Estimates, from a fitted model

# ML-estimated θ_D [kelvin]; ML-estimated nanoindentation hardness [GPa]
V0.71Ta0.29 intermetallic 297, 4.69
praseodymium chromium silicide (PrCrSi3) 376, 8.5
Ga4Pd3 intermetallic 291, 6.4
LaCu0.97Sb1.8P0.2 241, 2.80
cadmium vanadium oxide (Cd3V2O8) 352, 4.66
P63/mmc Ti3RhC2 575, 7.5
GdV5.7Mn0.3Sn6 375, 4.98
TaTiNbW intermetallic 289, 4.10
ScPPd 393, 6.0
tetragonal LaBS2O (P4/nmm) 294, 3.81
tetragonal magnesium copper arsenide (MgCu2As2) (I4/mmm) 263, 2.69
Nb0.8Fe0.06Co0.94Sb 356, 7.2
cubic sodium iridium silicide (NaIr2Si) (Fm-3m) 328, 9.9
Li0.88Nb3O1.6N2.4 440, 13.3
Fe0.9Co0.1Se0.963 220, 2.25
rhombohedral La3Pt2 intermetallic (R-3) 143, 2.82
B2.69Mo5P0.31 544, 21.0
HoRh2B2C 352, 9.6
Pnma RbLiTe3P 138, 1.26
ScAu3 217, 2.53
Cr1.96Ni0.04CPt 409, 7.2
tetragonal CeB2Pt2C (I4/mmm) 351, 9.3
TaTi0.4Fe1.6 intermetallic 390, 16.1
Ta0.94Ti0.06 257, 2.03
EuPGe 273, 4.43
Si0.04Sn0.96S 220, 0.77
niobium vanadium oxide (NbVO) 516, 8.5
Hf0.77Ta0.23 intermetallic 154, 2.56
AsCoZr 440, 7.3
BiW3 intermetallic 228, 6.4
LaGeIr 207, 4.52
HfNbMo intermetallic 273, 4.40